At the ML-r2SCAN level, aluminium titanate [Pnna] shows a hole effective mass of 2.41 m_e.
At the ML-GW (G0W0 from r²SCAN) level, CdO5Ti2 [Pmmn] shows an estimated E_gap of 4.94 eV.
At the ML-r2SCAN level, Fe4Co4W9C7 [I4/mmm] shows a compression modulus of 294 GPa.
At the ML-r²SCAN+rVV10 level, melt-quenched amorphous SiO2–ZrO2–ZnO–Ga2O3 (33.3 mol% SiO2, 30 mol% ZrO2, 25.6 mol% ZnO, 11.1 mol% Ga2O3) (remark: a learned potential made the glass) shows an E of 95 GPa.
According to ML-r²SCAN+rVV10, Pd2RhSe4 (10-11) [R-3m] has a surface energy σ of 0.74 J/m2.
At the ML-r2SCAN level, Al12Co [Im-3] shows a ħω_p of 5.45 eV.
At the ML-r2SCAN level, Ca3P4Y2 [P2_1/c] shows an ε(0) of 22.7.
According to ML-r²SCAN+rVV10, Mn3PtS12Sb8Se4 [Cmm2] has a hole effective mass of 1.84 m_e.
At the ML-r²SCAN+rVV10 level, the F_O + O_F antisite pair in C20H20F6O4EuS12 [P-1] (charge: 0) shows a close anti-site pair energy of 1.73 eV.
According to ML-HSE06, scheelite yttrium orthophosphate has an estimated E_gap of 7.53 eV.
According to ML-HSE06 + SOC, the Ge0.53125Si0.46875/Ge0.15625Si0.84375 heterojunction, (110) orientation, at the in-plane lattice constant of GaAs (remark: this method failed a lab check) has a conduction-band edge of Si0.84375Ge0.15625 above that of Si0.46875Ge0.53125 of -0.24 eV.
According to ML-r2SCAN, amorphous SiO2/HfO2 with a mixed-oxide dipole layer (75% Ta, 25% V) (remark: a learned potential made the glass; this method failed a lab check; the HfO2 is largely crystalline) has a Vth change of -0.285 V.
At the ML model of a dielectric-dependent hybrid + SOC level, KTa0.25Sb0.75O3/NaNbO3 on Ba0.5Sr0.5Hf0.75Ti0.25O3(001) (remark: this method failed a lab check) shows a valence-band edge of KTa0.25Sb0.75O3 above that of NaNbO3 of -0.45 eV.
At the ML-r2SCAN level, Nd3O7Sb [Cmcm] shows a formation energy of -3.13 eV per atom.
At the ML-r²SCAN+rVV10 level, GeIn2Se4 (0001) [R-3m] shows a surface energy σ of 0.13 J/m2.
According to ML-r2SCAN, Dy3Ga2Mn3Si6Y [R-3m] has a formation energy of -0.64 eV per atom.